Approximate values from a learned model for known or invented materials.

Compound & Symmetry & Theory & Predicted band-gap energy [eV] \\
\hline
LaSc4Se6 & Pmmm & ML-HSE06 & 0.0 \\
Ca3InN3 & P6_3/m, no. 176 & ML-DD-RSH-CAM with spin-orbit coupling & 1.7 \\
Cs2HgCoCl6 & Fm-3m, no. 225 & ML-HSE06 & 2.0 \\
BeIn2SiAs4 & I-4 & an ML model of an optimally tuned hybrid with spin-orbit coupling & 1.5 \\